# Surrogate-model predictions for known or invented materials

Task: estimate the ML-HSE06 + SOC result for the interface of Si1−xGex (x = 0.34375) with Si1−xGex (x = 0.71875), coherently strained to (110)-oriented In0.6875Al0.3125P (remark: this method failed a lab check).
Answer: electron barrier from the first layer into the second 0.15 eV

Q: What does ML-r2SCAN give for BePO2N (Cc)?
A: The electronic permittivity is 3.08.

Task: estimate the ML model of a dielectric-dependent hybrid + SOC result for the interface of β-Ga2O3 with β-AlInxGa1−xO3 (x = 0.25), coherently strained to (−201)-oriented β-Al0.25In0.25Ga1.5O3 (remark: this method failed a lab check).
Answer: electron barrier from the first layer into the second 0.66 eV

Task: estimate the ML model of a dielectric-dependent hybrid + SOC result for the interface of BiInO3 with NaTaO3, coherently strained to (001)-oriented Ba0.5Sr0.5Zr0.75Sn0.25O3 (remark: this method failed a lab check).
Answer: hole barrier from the first layer into the second 0.54 eV

Task: estimate the ML-r2SCAN result for Sr4Au5Ge6 (Cmc21).
Answer: plasma frequency 2.58 eV

Q: What does ML-r²SCAN+rVV10 give for a-Bi18Y12.3Te8.1O61.6 (remark: a learned potential made the glass)?
A: The formation energy is -2.07 eV/atom.

Task: estimate the ML-r2SCAN result for HfGe (Fm-3m).
Answer: bulk modulus 121 GPa

Q: What does ML-r2SCAN give for BiGe4Te5 (R-3m)?
A: The estimated band gap is 0.00 eV.

Task: estimate the ML-r²SCAN+rVV10 result for the (100) surface of Pd5As3 (Amm2).
Answer: work function 4.91 eV

Q: What does ML-r2SCAN give for ScMo2Cr (F-43m)?
A: The estimated band gap is 0.00 eV.

Q: What does ML-r2SCAN give for CuBTeS (Cc)?
A: The shear modulus is 54 GPa.

Q: What does ML-r²SCAN+rVV10 give for RbNaB2Cl8 (R-3m)?
A: The hole mass is 5.7 m_e.

Task: estimate the ML-RPBE result for the (0001) surface of Pd7Sc2Ta12Mo8Se8S32 (R3m).
Answer: adsorption energy of N by RPBE 1.98 eV

Task: estimate the ML-r²SCAN+U+rVV10 result for Cu3Ga2VO6 (C2/m).
Answer: hole mass 4.4 m_e

Task: estimate the ML-r2SCAN result for a neutral O vacancy in Lu6AlO12 (R-3) (O-rich).
Answer: formation energy -0.26 eV

Q: What does ML-HSE06 give for GaP2O2N3 (Pbam)?
A: The static dielectric constant is 9.0.

Task: estimate the ML-r2SCAN result for a-Ta15.7Ti5.8Zr5.8Hf3.4O69.3 (remark: a learned potential made the glass).
Answer: static dielectric constant 20.9

Task: estimate the ML-r²SCAN+rVV10 result for a-Nb17.1La6.6Si4.4Zr3.5O68.4 (remark: a learned potential made the glass).
Answer: formation energy -3.16 eV/atom

Q: What does ML-r2SCAN give for a neutral Pd vacancy in Y2W2Pd7 (P21/c) (Pd-rich)?
A: The formation energy is 1.63 eV.

Q: What does ML-HSE06 give for a-Si26.8Ti4.9Sr3.5O60.2N4.5 (remark: a learned potential made the glass)?
A: The estimated gap with tail states is 3.92 eV.

Q: What does ML-HSE06 + SOC give for the interface of InxGa1−xAs (x = 0.5625) with CdS1−xTex (x = 0.0625), coherently strained to (001)-oriented AlP0.5Sb0.5 (remark: this method failed a lab check)?
A: The hole barrier from the first layer into the second is 1.09 eV.

Task: estimate the ML-r²SCAN+rVV10 result for a-Zr26.9Ca15.8O32.7N24.6 (remark: a learned potential made the glass).
Answer: Young's modulus 110 GPa

Task: estimate the ML-r²SCAN+rVV10 with HSE06 band edges result for ML ZrS3 supported on Pd(111) (remark: this method failed a lab check).
Answer: electron barrier 0.43 eV

Q: What does ML-HSE06 + SOC give for the interface of In0.625Al0.1875Ga0.1875As with In0.1875Al0.75Ga0.0625As0.8125Sb0.1875, coherently strained to (001)-oriented In0.75Al0.25As (remark: this method failed a lab check)?
A: The electron barrier from the first layer into the second is 0.74 eV.

Q: What does ML-r2SCAN give for the (110) surface of Tb2RuN2 (I4/mmm)?
A: The surface energy is 1.22 J/m².

Q: What does ML-r²SCAN+D3 give for a-SbTe (atomic ratio Sb:Te = 19:81) (remark: a learned potential made the glass)?
A: The formation energy is 0.05 eV/atom.

Q: What does ML-HSE06 give for BaSn3Te4 (P4/mmm)?
A: The electronic permittivity is 24.1.

Task: estimate the ML-DD-RSH-CAM result for interstitial H in MgHg2Se3 (Imm2) (remark: further charges may be stable).
Answer: transition level above valence band (+1/0) 1.32 eV

Q: What does ML-r2SCAN give for Rb2AgAsS4 (P-1)?
A: The bulk modulus is 19.1 GPa.

Task: estimate the ML-r2SCAN result for Ti2V3C4 (C2/m).
Answer: plasma frequency 3.15 eV

Q: What does ML-rev-vdW-DF2 give for Hf2SbAs (P63/mmc)?
A: The formation energy is -0.87 eV per atom.

Q: What does ML-r²SCAN+rVV10 with HSE06 band edges give for a CaWO4(112)/CaMoO4(001) stack?
A: The valence offset (film less substrate) is 0.14 eV.